At the ML-r2SCAN+SOC level, SnSbBS4 in P21 shows a SOC-induced spin-splitting parameter α (conduction band) of 0.3055 eV Å.
At the ML-r2SCAN+SOC level, Ga2 Ge1 Mg1 O6 in C2/c shows a SOC-induced spin-splitting parameter α (conduction band) of 0.0000 eV Å.
At the ML-r2SCAN+SOC level, Au14H20I2O2 in P21/c shows a SOC-induced spin-splitting parameter α (conduction band) of 0.0000 eV Å.
At the ML-r2SCAN+SOC level, Br1 In2 Li1 O3 in Cm shows a SOC-induced spin-splitting parameter α (conduction band) of 0.0786 eV Å.
According to ML-r2SCAN+SOC, Ca1 N2 Th1 in Pnma has a SOC-induced spin-splitting parameter α (conduction band) of 0.0000 eV Å.
At the ML-r2SCAN+SOC level, Br2 H10 Mg1 N6 O2 Se10 in P21/m shows a SOC-induced spin-splitting parameter α (conduction band) of 0.0000 eV Å.
At the ML-r2SCAN+SOC level, LaY3(BO3)4 in R32 shows a SOC-induced spin-splitting parameter α (conduction band) of 0.1045 eV Å.
At the ML-r2SCAN+SOC level, KScSe2 in R-3m shows a SOC-induced spin-splitting parameter α (conduction band) of 0.0000 eV Å.
At the ML-r2SCAN+SOC level, Hf1 O6 Sn2 in C2/c shows a SOC-induced spin-splitting parameter α (conduction band) of 0.0000 eV Å.
According to ML-r2SCAN+SOC, C10H12CdO8 in C2/c has a SOC-induced spin-splitting parameter α (conduction band) of 0.0000 eV Å.
At the ML-r2SCAN+SOC level, C4H16Bi2Ag2O8 in P21/c shows a SOC-induced spin-splitting parameter α (conduction band) of 0.0000 eV Å.
At the ML-r2SCAN+SOC level, As2 O8 Sr1 Zn2 in P-1 shows a SOC-induced spin-splitting parameter α (conduction band) of 0.0000 eV Å.
According to ML-r2SCAN+SOC, B1 Ca2 H1 O3 in Pm has a SOC-induced spin-splitting parameter α (conduction band) of 0.0561 eV Å.
At the ML-r2SCAN+SOC level, As1 Cl1 Te1 in R3m shows a SOC-induced spin-splitting parameter α (conduction band) of 0.7634 eV Å.
At the ML-r2SCAN+SOC level, C7HIRbSrO4 in P-1 shows a SOC-induced spin-splitting parameter α (conduction band) of 0.0000 eV Å.
According to ML-r2SCAN+SOC, Al3 Cs6 S14 Si1 in C2/c has a SOC-induced spin-splitting parameter α (conduction band) of 0.0000 eV Å.
At the ML-r2SCAN+SOC level, C30Li28Bi2O14Zn3 in P-1 shows a SOC-induced spin-splitting parameter α (conduction band) of 0.0000 eV Å.
According to ML-r2SCAN+SOC, F6 Ga1 Na1 Zn1 in P-31c has a SOC-induced spin-splitting parameter α (conduction band) of 0.0000 eV Å.
According to ML-r2SCAN+SOC, O3 P1 Y1 in P21/m has a SOC-induced spin-splitting parameter α (conduction band) of 0.0000 eV Å.
According to ML-r2SCAN+SOC, calcium selenite in R-3c has a SOC-induced spin-splitting parameter α (conduction band) of 0.0000 eV Å.
According to ML-r2SCAN+SOC, Nb2 O8 Sr3 in R-3m has a SOC-induced spin-splitting parameter α (conduction band) of 0.0000 eV Å.
At the ML-r2SCAN+SOC level, Cu2 Ge1 Hg1 S3 Te1 in Cm shows a SOC-induced spin-splitting parameter α (conduction band) of 0.8637 eV Å.
At the ML-r2SCAN+SOC level, F3 Fr2 Rb1 in Immm shows a SOC-induced spin-splitting parameter α (conduction band) of 0.0000 eV Å.
At the ML-r2SCAN+SOC level, Al2 Sb1 Te4 in P4/nnc shows a SOC-induced spin-splitting parameter α (conduction band) of 0.0000 eV Å.
At the ML-r2SCAN+SOC level, Sr2ZnO4 in I41/a shows a SOC-induced spin-splitting parameter α (conduction band) of 0.0000 eV Å.
According to ML-r2SCAN+SOC, In1 O8 Rb1 S2 in R-3 has a SOC-induced spin-splitting parameter α (conduction band) of 0.0000 eV Å.
At the ML-r2SCAN+SOC level, Ca3MgSi2O8 in P21/c shows a SOC-induced spin-splitting parameter α (conduction band) of 0.0000 eV Å.
According to ML-r2SCAN+SOC, Br2 C9 O3 Se2 Si10 in P-1 has a SOC-induced spin-splitting parameter α (conduction band) of 0.0000 eV Å.
At the ML-r2SCAN+SOC level, Mo2 O11 P2 in Pnma shows a SOC-induced spin-splitting parameter α (conduction band) of 0.0000 eV Å.
According to ML-r2SCAN+SOC, Mg4 O12 Re1 Sc1 W1 in R3m has a SOC-induced spin-splitting parameter α (conduction band) of 0.1963 eV Å.
At the ML-r2SCAN+SOC level, CsDyZn2Cl8 in R-3 shows a SOC-induced spin-splitting parameter α (conduction band) of 0.0000 eV Å.
According to ML-r2SCAN+SOC, SrCdB2O5 in P63/m has a SOC-induced spin-splitting parameter α (conduction band) of 0.0000 eV Å.